{"compound": "AlH5C6OCl2", "space_group": "P-1", "method": "ML-r2SCAN+rVV10", "estimated energy band gap [eV]": 3.82}
{"compound": "VPt2 contact to Cd2SeTe(001)", "method": "ML-r2SCAN meta-GGA", "interfacial energy σ [J/m2]": 1.13}
{"compound": "CoSc–HfO2 interface", "method": "ML-r2SCAN meta-GGA", "remark": "a learned potential made the glass", "work per unit area to separate the interface without relaxation [J/m2]": 3.63}
{"compound": "Al4Cu3LaO12", "space_group": "Im-3", "method": "ML-r2SCAN meta-GGA", "estimated energy band gap [eV]": 1.34}
{"compound": "AlAs0.5P0.5/GaAs0.25P0.75 on GaAs(001)", "method": "ML-HSE06 with spin–orbit coupling", "remark": "this method failed a lab check", "CBM of GaAs0.25P0.75 relative to AlAs0.5P0.5 [eV]": 0.27}
{"compound": "YScO3/SrZrxSn1−xO3 (x = 0.5) heterojunction on a (001) SrTiO3 substrate", "method": "an ML model of a dielectric-dependent hybrid with spin–orbit coupling", "remark": "this method failed a lab check", "VBM of YScO3 relative to SrZr0.5Sn0.5O3 [eV]": 0.75}
{"compound": "Cu3Y3O8", "space_group": "Cmc2_1", "method": "ML-r2SCAN+rVV10", "compression modulus [GPa]": 146}
{"compound": "a-BaO-Al2O3 (molar ratio 96.4:3.6)", "method": "ML-r2SCAN+rVV10", "remark": "a learned potential made the glass", "elastic modulus [GPa]": 38.1}
{"compound": "TiW–Al2O3 interface, interfacial oxygen 7 nm⁻²", "method": "ML-r2SCAN meta-GGA", "remark": "a learned potential made the glass; this method failed a lab check", "effective metal work function [eV]": 4.12}
{"compound": "Sn3Dy4O12", "space_group": "P-1", "method": "ML-r2SCAN meta-GGA", "shear modulus [GPa]": 77}
{"compound": "1L-WSSe (S side down)/Ru(11-20) interface", "method": "ML-r2SCAN+rVV10", "energy per unit area to separate the interface into unrelaxed slabs [J/m2]": 1.80}
{"compound": "a-S42Ge33Ga19Si6", "method": "ML-r2SCAN+D3", "remark": "a learned potential made the glass", "estimated E_gap (excl. tail states) [eV]": 1.62}
{"compound": "Al4CuPdCa2", "space_group": "Amm2", "method": "ML-r2SCAN meta-GGA", "ΔHf [eV per atom]": -0.52}
{"compound": "Pb3Bi–HfO2 interface", "method": "ML-r2SCAN meta-GGA", "remark": "a learned potential made the glass", "work per unit area to separate the interface without relaxation [J/m2]": 0.25}
{"compound": "Al4Si2O9HF3", "space_group": "I-4m2", "method": "ML-r2SCAN meta-GGA", "estimated energy band gap [eV]": 6.48}
{"compound": "1L-PdSe2/Al(100) interface", "method": "ML-r2SCAN+rVV10", "energy per unit area to separate the interface into unrelaxed slabs [J/m2]": 3.68}